Formula	Space group	Case	Theory	Remark	Result
orthorhombic CsSbAs	No. 69	-	ML-HSE06	-	estimated band gap 1.1 eV
LiBiS2	C2/c	(101) surface	an ML model of the study of adsorption in HSE06+D4 (starting from r2SCAN's structures)	-	adsorption energy of CO by HSE06+D4 -0.2 eV
triclinic CaLaFeAsO6	No. 1	-	ML-r2SCAN+U	-	hole mass 10 m_e
interface between Sc3RuC4 and GaAs(001)	-	-	ML-r2SCAN with HSE06 band edges	this method failed a lab check	electron barrier 0.3 eV
monolayer α-In2Se3 (tetrahedral In down) on TaSe2	-	-	ML-r2SCAN+rVV10 with HSE06 band edges	this method failed a lab check	electron barrier 1.3 eV
Ce4InSn2S	Imma	-	ML-r2SCAN+rVV10	-	estimated band gap 0.0 eV
Sr3Ga3Ge2SbO14	P321	-	ML-r²SCAN	-	mean electron mass 0.4 electron masses
MgSnF6	R-3	(10-14) surface	ML-r²SCAN	-	surface energy 0.8 J/m²